Estimated by a model fitted to DFT

2H-WSe2 in P63/mmc, nearest-neighbor pair of Li on the W site and Be in place of one W atom by ML-estimated HSE06 (remark: shallow levels aren't counted) => location of ε(-1/-2) above the valence band edge 0.82 eV
wurtzite aluminum nitride, pair made of vanadium at an interstitial site and iron at an interstitial site by ML-predicted HSE06 hybrid DFT (remark: shallow levels aren't counted) => transition level above valence band (+1/0) 4.19 eV
α-Al2O3, nearest-neighbor pair of an extra, interstitial C atom and B at an Al site by ML-predicted HSE06 => complex binding energy with E_F at the conduction band's bottom 1.41 eV
tetragonal zirconium dioxide, interstitial vanadium diffusion, neutral charge state by ML-r2SCAN meta-GGA => migration barrier 1.93 eV
HfO2 in Pca21, F_O-P_O complex by ML-predicted HSE06 (remark: shallow levels aren't counted) => transition level above valence band (+6/+4) 1.83 eV
β-Ga2O3, complex of As replacing a Ga atom and a vacancy on the Ga site by ML-estimated HSE06 => charge-conserving binding energy for As_Ga(+2) + v_Ga(-3) → As_Ga–v_Ga(-1) 2.74 eV
2H-MoS2, first-neighbour pair formed by one Te atom in place of a host S atom and the N_i defect by ML-estimated HSE06 => binding energy (positive if they attract) (Te_S(0) + N_i(-1) → Te_S–N_i(-1)) -0.02 eV
zinc-blende GaSb, Sn substituting for Ga immediately neighbouring a single Zn atom replacing Ga by estimated HSE06 => binding energy with the Fermi level at mid-gap 0.22 eV
wurtzite ZnO in P63mc, substitutional germanium on the zinc sublattice beside chlorine at an oxygen site by ML-predicted HSE06 => equilibrium binding energy at mid-gap -1.36 eV
zinc-blende InP, nearest-neighbor pair of niobium at an indium site and substitutional nitrogen on the phosphorus sublattice by ML-HSE06 => binding energy for N_P(0) + Nb_In(+2) → N_P–Nb_In(+2) -0.1 eV
zinc-blende GaAs in F-43m, P on As's site next to Ti on Ga's site by ML-estimated HSE06 => binding energy with pair and constituents neutral 0.11 eV
fluorite CeO2, Hf at a site normally held by Ce immediately neighbouring Mg at a site normally held by Ce by surrogate HSE06 (remark: shallow levels aren't counted) => depth of the 0/-2 level below the CBM 2.33 eV
wurtzite GaN in P63mc, C_Ga-Ni_i complex by ML-HSE06 (remark: shallow levels aren't counted) => thermodynamic +3/+2 level above the valence band 0.41 eV
α-quartz SiO2, B on interstitial sites carrying total charge +1 by surrogate r2SCAN => migration barrier 1.38 eV
4H-SiC, nearest-neighbour pair of the Ga-on-C substitution and F at an interstitial site by ML-estimated HSE06 => complex binding energy for total charge +2 1.43 eV
CdTe in F-43m, sulfur migration by the interstitial mechanism, zinc-blende, charge +1 by surrogate r2SCAN => migration barrier 0.58 eV